| Compound | Symmetry | Case | Method | Remark | Result |
|---|---|---|---|---|---|
| Ba2Ge5N8 | Pmm2 | N vacancy, in the growth that favours it most | ML-r2SCAN with HSE06 band edges | further charges may be stable | formation energy with Fermi level in mid gap 1.19 eV |
| SnGe3O8 | Immm | Sb on Sn's site | an ML model of the study of a defect (r2SCAN, against HSE06's band edges, with one trapped carrier's self-interaction removed) | further charges may be stable | defect's formation energy in mid-gap, under the growth that favours it -1.35 eV |
| Bi2PdLaO6 | C2 | Bi on Pd's site, in the growth that favours it most | ML-r2SCAN with HSE06 band edges | further charges may be stable | formation energy with Fermi level in mid gap 0.56 eV |
| Cd4ZnS5 | R3m | O on Cd's site, in the growth that favours it most | ML-r2SCAN with HSE06 band edges | further charges may be stable | formation energy with Fermi level in mid gap 2.35 eV |
| AsInSeZn | R3m | Sn at the As position | an ML model of the study of a defect (r2SCAN+rVV10, against HSE06's band edges) | further charges may be stable | defect's formation energy in mid-gap, under the growth that favours it 1.20 eV |
| Mg<sub>3</sub>O<sub>2</sub>Se | Fdd2 | missing Se atom, at the chemical potential limit most favorable to the defect | ML-r2SCAN+rVV10 with HSE06 band edges | further charges may be stable | formation energy with Fermi level in mid gap 1.06 eV |
| Sb2S3 | P-1 | Al on Sb's site, in the growth that favours it most | ML-r2SCAN+rVV10 with HSE06 band edges | further charges may be stable | formation energy with Fermi level in mid gap 1.64 eV |
| PSe<sub>3</sub>TeY | P-1 | native Te interstitial, at the chemical potential limit most favorable to the defect | ML-r2SCAN+rVV10 with HSE06 band edges | further charges may be stable | formation energy with Fermi level in mid gap 1.31 eV |